Machine-learning estimates, not calculations

## ε-GaSe(0001) covered by TaB(010)
ML-r2SCAN+rVV10 results
remark: this method failed a lab check: work of separation
work of separation: 1.73 J/m²

## TiPtSn(100) covered by ZrOS(100)
ML-r2SCAN+rVV10 results
work of separation: 1.52 J/m²

## MnTiO$_3$(10-14) covered by InNbO$_4$(110)
ML-r2SCAN+rVV10 results
work of separation: 1.84 J/m²

## Cu$_2$O(110) covered by Cd(10-11)
ML-r2SCAN+rVV10 results
remark: this method failed a lab check: work of separation
work of separation: 1.58 J/m²

## Sr$_2$Nb$_2$O$_7$(010) covered by NaTmS$_2$(10-14)
ML-r2SCAN+rVV10 results
work of separation: 0.78 J/m²

## BaTiF$_6$(01-12) covered by InBi(001)
ML-r2SCAN+rVV10 results
remark: this method failed a lab check: work of separation
work of separation: 0.26 J/m²

## AgMg(110) on Ta3N5(011) (pseudobrookite structure)
ML-r2SCAN+rVV10 results
remark: this method failed its lab check
work of separation: 1.13 J/m²

## Tm(10-10) covered by Pt$_3$Ge(211)
ML-r2SCAN+rVV10 results
work of separation: 4.64 J/m²

## R-3c LaCuO3(11-20) on Pnma NaMgF3(010)
ML-r2SCAN+rVV10 results
remark: this method failed a lab check: work of separation
work of separation: 0.77 J/m²

## P63/mmc Zn(0001) on Fm-3m Fe3Al(100)
ML-r2SCAN+rVV10 results
work of separation: 3.08 J/m²

## ZrCl$_2$(0001) covered by Ba$_3$SnO(100)
ML-r2SCAN+rVV10 results
remark: this method failed a lab check: work of separation
work of separation: 0.63 J/m²

## Cu(111) covered by FeRh(110)
ML-r2SCAN+rVV10 results
work of separation: 3.63 J/m²

## La(001)/Ti-terminated Ti$_2$SnC(0001) (211 MAX structure) stack
ML-r2SCAN+rVV10 results
remark: this method has passed no lab check, and failed one on pairs that react
work of separation: 2.51 J/m²

## ZrSi$_2$(010) covered by YPt$_2$(100)
ML-r2SCAN+rVV10 results
work of separation: 3.73 J/m²

## Mg$_4$Nb$_2$O$_9$(0001) covered by tetragonal GeO$_2$(101)
ML-r2SCAN+rVV10 results
work of separation: 1.04 J/m²

## Im-3m W(110) on P63/mcm Ti5Si3(10-10)
ML-r2SCAN+rVV10 results
work of separation: 4.97 J/m²

## RbPrSe$_2$(0001) covered by Nd$_2$O$_2$Se(0001)
ML-r2SCAN+rVV10 results
work of separation: 0.2 J/m²

## Pd(111) covered by TaSe$_3$(001)
ML-r2SCAN+rVV10 results
work of separation: 1.82 J/m²

## Na$_2$Te(110) covered by Y$_4$C$_5$(010)
ML-r2SCAN+rVV10 results
remark: this method failed a lab check: work of separation
work of separation: 0.81 J/m²

## Rb$_2$S$_3$(100) covered by LaMg$_3$(110)
ML-r2SCAN+rVV10 results
remark: this method failed a lab check: work of separation
work of separation: 1.8 J/m²

## Fm-3m Au(111) on F-43m GaSb(111)B
ML-r2SCAN+rVV10 results
remark: this method failed a lab check: work of separation
work of separation: 1.35 J/m²

## Pm-3m TmTl(100) on Fm-3m ScSe(100)
ML-r2SCAN+rVV10 results
work of separation: 1.76 J/m²

## BiFeO$_3$(11-20) covered by SrPd$_2$(110)
ML-r2SCAN+rVV10 results
remark: this method failed a lab check: work of separation
work of separation: 2.33 J/m²

## SrSn$_2$As$_2$(0001) covered by hexagonal NbN(10-11)
ML-r2SCAN+rVV10 results
work of separation: 1.64 J/m²

## Ti$_2$C(111) covered by Cu$_3$Au(111)
ML-r2SCAN+rVV10 results
work of separation: 4.12 J/m²

## Im-3m Nb(100) on Fm-3m PtSn2(111)
ML-r2SCAN+rVV10 results
work of separation: 2.49 J/m²

## BaTe$_2$(112) covered by Ba$_2$ZnN$_2$(101)
ML-r2SCAN+rVV10 results
work of separation: 0.9 J/m²

## Ag$_2$BaSnS$_4$(001) covered by SrGeO$_3$(10-1)
ML-r2SCAN+rVV10 results
work of separation: 0.76 J/m²

## AlN(10-10) covered by TlF(100)
ML-r2SCAN+rVV10 results
work of separation: 0.56 J/m²

## P63/mmc Ta3AlC2(0001) on Fm-3m ErSb(100)
ML-r2SCAN+rVV10 results
work of separation: 2.61 J/m²

## SrRuO$_3$(100) covered by Hf$_3$Te$_2$(001)
ML-r2SCAN+rVV10 results
work of separation: 0.48 J/m²

## MnPt(001) covered by Ag$_2$F(10-10)
ML-r2SCAN+rVV10 results
work of separation: 2.69 J/m²